Estimates, from a fitted model

For each compound: ML-estimated volume per atom [Å^3]; ML-estimated bulk modulus [GPa]
NiAl4, 15.30 110
Cr7Hf3Rb2O38, 17.17 23
MgGdNaSO6, 11.87 90
Nb3NdO9, 12.77 140
gadolinium titanium niobate (GdTiNbO6), 12.24 150
Li5.7Na0.8Sn2 (No. 65), 19.17 26
Hg2Cs3F7, 20.8 39
InH6Br3O3, 15.45 17